Machine-learning estimates, not calculations

P63/mmc Nb2GaC(0001) on P42/n Hf3Ge(100) by ML-estimated r2SCAN+rVV10 -> ideal work of separation 4.07 J/m²
Cu(111) (Fm-3m)/ScS(100) (Fm-3m) by ML-estimated r2SCAN+rVV10 -> ideal work of separation 1.62 J/m²
Imma BaAg2(011) on Fm-3m LuN(100) by ML-estimated r2SCAN+rVV10 (remark: this method failed a lab check: work of separation) -> ideal work of separation 0.65 J/m²
PdSi(111) (Pnma)/In(101) (I4/mmm) by ML-estimated r2SCAN+rVV10 -> ideal work of separation 1.84 J/m²
I4/mmm TiGa3(101) on Pnma PtSi(011) by ML-estimated r2SCAN+rVV10 -> ideal work of separation 2.4 J/m²
Cd(0001) (P63/mmc)/Mg4Nb2O9(0001) (P-3c1) by ML-estimated r2SCAN+rVV10 (remark: this method failed a lab check: work of separation) -> ideal work of separation 0.56 J/m²
Mo2GaC(10-12) (P63/mmc)/Mg2Ge(110) (Fm-3m) by ML-estimated r2SCAN+rVV10 (remark: this method failed a lab check: work of separation) -> ideal work of separation 1.95 J/m²
Mo(100) (Im-3m)/FeAl3Si2(100) (Pbcn) by ML-estimated r2SCAN+rVV10 -> ideal work of separation 4.35 J/m²
HfB12(110) (Fm-3m)/W(110) (Pm-3n) by ML-estimated r2SCAN+rVV10 -> ideal work of separation 6.81 J/m²
Pn-3m Ag2O(100) on P-3m1 Nd2O3(0001) by ML-estimated r2SCAN+rVV10 -> ideal work of separation 1.32 J/m²
LuIr2(100) (Fd-3m)/HgIn(11-20) (R-3m) by ML-estimated r2SCAN+rVV10 -> ideal work of separation 2.71 J/m²
Hf2Si(001) (I4/mcm)/IrO2(100) (P42/mnm) by ML-estimated r2SCAN+rVV10 -> ideal work of separation 5.93 J/m²